ML estimates:

* Ca4PdCu in C2/c, #15: ML-r2SCAN absorption of a small sphere in water (700 to 1350 nm) 5.17 μm²/μm³
* AgCo4Sn6 in I-42m, #121: ML-r2SCAN absorption of a small sphere in water (700 to 1350 nm) 3.54 μm²/μm³
* Ho2Mg13Zn3Ni6 in P4/mmm: ML-r2SCAN absorption of a small sphere in water (700 to 1350 nm) 4.57 μm²/μm³
* MgTiMn2Sb2 in I-42d, #122: ML-r2SCAN absorption of a small sphere in water (700 to 1350 nm) 4.44 μm²/μm³